Task: estimate the ML-r2SCAN+U shifted to the HSE06 gap result for Cs2UOBr5 in I4mm.
Answer: E_onset (direct absorption, α = 1/μm) 4.25 eV

Q: What does ML-r2SCAN shifted to the HSE06 gap give for cubic MgMnCr4Se8 in F-43m, #216?
A: The E_onset (direct absorption, α = 1/μm) is 2.07 eV.

Task: estimate the ML-r2SCAN shifted to the HSE06 gap result for hexagonal K3SmCu3Mn12Se12I in P6_322, #182.
Answer: E_onset (direct absorption, α = 1/μm) 2.35 eV

Task: estimate the ML-r2SCAN shifted to the HSE06 gap result for monoclinic CuAsO4 in P2_1/c, #14.
Answer: E_onset (direct absorption, α = 1/μm) 1.99 eV

Task: estimate the ML-r2SCAN+rVV10 shifted to the HSE06 gap result for tetragonal N24H20BNa in I-42m, #121.
Answer: E_onset (direct absorption, α = 1/μm) 5.70 eV

Task: estimate the ML-r2SCAN+rVV10 shifted to the HSE06 gap result for CdNa2Br4 in P21.
Answer: E_onset (direct absorption, α = 1/μm) 4.43 eV

Task: estimate the ML-r2SCAN shifted to the HSE06 gap result for triclinic AgCs3Se5 in P1, #1.
Answer: E_onset (direct absorption, α = 1/μm) 1.86 eV

Q: What does ML-r2SCAN shifted to the HSE06 gap give for monoclinic BaRuO4 in P2/c, #13?
A: The E_onset (direct absorption, α = 1/μm) is 2.09 eV.

Task: estimate the ML-r2SCAN shifted to the HSE06 gap result for tetragonal ScAlV2O4 in P4_1, #76.
Answer: E_onset (direct absorption, α = 1/μm) 2.19 eV

Task: estimate the ML-r2SCAN+rVV10 shifted to the HSE06 gap result for orthorhombic MgSr2MnTe4 in Pmm2, #25.
Answer: E_onset (direct absorption, α = 1/μm) 2.78 eV

Task: estimate the ML-r2SCAN+U+rVV10 shifted to the HSE06 gap result for monoclinic MnSnI4 in P2/c, #13.
Answer: E_onset (direct absorption, α = 1/μm) 3.11 eV

Task: estimate the ML-r2SCAN shifted to the HSE06 gap result for YTiF7 in P21/c.
Answer: E_onset (direct absorption, α = 1/μm) 6.67 eV

Task: estimate the ML-r2SCAN+rVV10 shifted to the HSE06 gap result for orthorhombic RbDyCdSe3 in Cmcm, #63.
Answer: E_onset (direct absorption, α = 1/μm) 3.05 eV

Task: estimate the ML-r2SCAN shifted to the HSE06 gap result for K5Cr3Fe2Co5F30 in P21/m.
Answer: E_onset (direct absorption, α = 1/μm) 3.03 eV

Q: What does ML-r2SCAN shifted to the HSE06 gap give for LaRhTeO6 in P-31c?
A: The E_onset (direct absorption, α = 1/μm) is 4.08 eV.

Task: estimate the ML-r2SCAN shifted to the HSE06 gap result for rhombohedral AgInF6 in R-3, #148.
Answer: E_onset (direct absorption, α = 1/μm) 3.09 eV